amorphous Ge33In7Se60 | ML-r²SCAN+rVV10 (remark: a learned potential made the glass) | formation energy: -0.24 eV/atom
amorphous Y at 2.639 g/cm³ | ML-r²SCAN+rVV10 (remark: a learned potential made the glass) | formation energy: 0.12 eV/atom
melt-quenched amorphous Se$_{0.6}$Hf$_{0.28}$Ge$_{0.12}$ | ML-r²SCAN+rVV10 (remark: a learned potential made the glass) | formation energy: -1.11 eV/atom
melt-quenched amorphous La$_{0.85}$Ba$_{0.15}$O$_{x}$ | ML-r²SCAN+rVV10 (remark: a learned potential made the glass) | formation energy: -3.53 eV/atom